Task: estimate the ML-r2SCAN with hybrid band edges, after melting in r2SCAN result for amorphous Zr0.7Nb0.3O2.15 on InGaAs2 (remark: this method failed a lab check).
Answer: electron barrier 1.9 eV

Task: estimate the ML-r2SCAN with hybrid band edges result for an amorphous AlSmO3/InP stack (remark: a learned potential made the glass; this method failed a lab check; 4f levels left out).
Answer: electron barrier 2.7 eV

Q: What does ML-r2SCAN with hybrid band edges give for an amorphous SiSnO4/Si stack (remark: a learned potential made the glass; this method failed a lab check)?
A: The electron barrier is 0.1 eV.

Q: What does ML-r2SCAN with hybrid band edges give for an amorphous Si0.7Ca0.3O1.7/Si stack (remark: a learned potential made the glass; this method failed a lab check)?
A: The electron barrier is 2.4 eV.

Q: What does ML-r2SCAN with hybrid band edges give for an amorphous Ta0.7Lu0.3O2.2/InGaAs2 stack (remark: a learned potential made the glass; this method failed a lab check)?
A: The electron barrier is 2.3 eV.

Q: What does ML-r2SCAN with hybrid band edges give for an amorphous Sr0.8Ga0.2O0.8N0.2/monolayer WS2 stack (remark: a learned potential made the glass; this method failed a lab check)?
A: The electron barrier is 1.8 eV.

Task: estimate the ML-r2SCAN with hybrid band edges result for an amorphous Ti0.9Sc0.1O1.95/GaAs stack (remark: a learned potential made the glass; this method failed a lab check).
Answer: electron barrier 0.6 eV

Task: estimate the ML-r2SCAN with hybrid band edges result for an amorphous La0.6Tb0.4O1.5/4H-SiC stack (remark: a learned potential made the glass; this method failed a lab check; 4f levels left out).
Answer: electron barrier -0.1 eV

Task: estimate the ML-r2SCAN with hybrid band edges result for an amorphous Zr0.8Al0.2O1.9/monolayer WS2 stack (remark: a learned potential made the glass; this method failed a lab check).
Answer: electron barrier 1.5 eV

Task: estimate the ML-r2SCAN with hybrid band edges result for an amorphous Ta0.9Zr0.1O1.49N0.64/4H-SiC stack (remark: a learned potential made the glass; this method failed a lab check).
Answer: electron barrier -0.3 eV

Q: What does ML-r2SCAN with hybrid band edges give for an amorphous Ga0.8Mg0.2O1.02N0.25/monolayer WS2 stack (remark: a learned potential made the glass; this method failed a lab check)?
A: The electron barrier is 0.4 eV.

Q: What does ML-r2SCAN with hybrid band edges give for amorphous In0.7Al0.3O1.5 on GaN (remark: a learned potential made the glass; this method failed a lab check)?
A: The electron barrier is -0.9 eV.

Q: What does ML-r2SCAN with hybrid band edges give for an amorphous Al0.9Ta0.1O1.6/GaAs stack (remark: a learned potential made the glass; this method failed a lab check)?
A: The electron barrier is 2.3 eV.

Task: estimate the ML-r2SCAN with hybrid band edges result for an amorphous Al0.5Sr0.5O0.91N0.23/Ge stack (remark: a learned potential made the glass; this method failed a lab check).
Answer: electron barrier 2.0 eV

Task: estimate the ML-r2SCAN with hybrid band edges result for an amorphous Zr0.7Ca0.3O1.7/4H-SiC stack (remark: a learned potential made the glass; this method failed a lab check).
Answer: electron barrier 0.3 eV

Q: What does ML-r2SCAN with hybrid band edges give for an amorphous Al2Ge2O7/monolayer MoSe2 stack (remark: a learned potential made the glass; this method failed a lab check)?
A: The electron barrier is 0.6 eV.

Task: estimate the ML-r2SCAN with hybrid band edges result for an amorphous Zn0.7Sc0.3O1.15/4H-SiC stack (remark: a learned potential made the glass; this method failed a lab check).
Answer: electron barrier -1.1 eV

Task: estimate the ML-r2SCAN with hybrid band edges result for an amorphous Ba0.8Tb0.2O1.1/Si3Ge stack (remark: a learned potential made the glass; this method failed a lab check; 4f levels left out).
Answer: electron barrier 1.1 eV

Q: What does ML-r2SCAN with hybrid band edges give for an amorphous Zr0.9P0.1O2.05/monolayer MoS2 stack (remark: a learned potential made the glass; this method failed a lab check)?
A: The electron barrier is 1.9 eV.

Q: What does ML-r2SCAN with hybrid band edges give for amorphous Al0.6Ti0.4O1.7 on SiGe (remark: a learned potential made the glass; this method failed a lab check)?
A: The electron barrier is 1.0 eV.

Task: estimate the ML-r2SCAN with hybrid band edges result for an amorphous In0.7Ge0.3O1.65/GaN stack (remark: a learned potential made the glass; this method failed a lab check).
Answer: electron barrier -1.1 eV

Q: What does ML-r2SCAN with hybrid band edges give for amorphous La2Zr2O7 on GaN (remark: a learned potential made the glass; this method failed a lab check)?
A: The electron barrier is 1.7 eV.

Q: What does ML-r2SCAN with hybrid band edges give for an amorphous Al0.6Ta0.4O1.63N0.18/Si stack (remark: a learned potential made the glass; this method failed a lab check)?
A: The electron barrier is 0.8 eV.

Q: What does ML-r2SCAN with hybrid band edges give for an amorphous Ti0.9Si0.1O2/monolayer MoSe2 stack (remark: a learned potential made the glass; this method failed a lab check)?
A: The electron barrier is 0.1 eV.

Q: What does ML-r2SCAN with hybrid band edges give for amorphous Si0.8Y0.2O1.38N0.35 on monolayer WS2 (remark: a learned potential made the glass; this method failed a lab check)?
A: The electron barrier is 2.2 eV.

Task: estimate the ML-r2SCAN with hybrid band edges result for an amorphous Y0.8Ti0.2O1.6/InP stack (remark: a learned potential made the glass; this method failed a lab check).
Answer: electron barrier 2.3 eV

Q: What does ML-r2SCAN with hybrid band edges give for an amorphous Ba0.9Tm0.1O1.05/GaN stack (remark: a learned potential made the glass; this method failed a lab check; 4f levels left out)?
A: The electron barrier is 0.8 eV.

Q: What does ML-r2SCAN with hybrid band edges give for an amorphous Ba0.6Zr0.4O1.4/4H-SiC stack (remark: a learned potential made the glass; this method failed a lab check)?
A: The electron barrier is 0.1 eV.

Task: estimate the ML-r2SCAN with hybrid band edges result for an amorphous Al0.9B0.1N/GaN stack (remark: a learned potential made the glass; this method failed a lab check).
Answer: electron barrier 1.2 eV

Q: What does ML-r2SCAN with hybrid band edges give for an amorphous Nb2O5/monolayer MoSe2 stack (remark: a learned potential made the glass; this method failed a lab check)?
A: The electron barrier is -0.1 eV.

Task: estimate the ML-r2SCAN with hybrid band edges result for an amorphous Ta0.9Ge0.1O2.45/Si stack (remark: a learned potential made the glass; this method failed a lab check).
Answer: electron barrier 0.7 eV

Task: estimate the ML-r2SCAN with hybrid band edges result for an amorphous Ta2Ti2O9/monolayer WSe2 stack (remark: a learned potential made the glass; this method failed a lab check).
Answer: electron barrier -0.1 eV